## Zr2SiSnSO11 (C2/m, #12)
ML-HSE06 results
ion-clamped dielectric constant: 3.46

## a-La0.9Ca0.1O1.45/SiGe3 interface
ML-r2SCAN with hybrid band edges results
remark: a learned potential made the glass; this method failed a lab check
conduction-band offset ΔEc (La0.9Ca0.1O1.45 minus SiGe3): 2.39 eV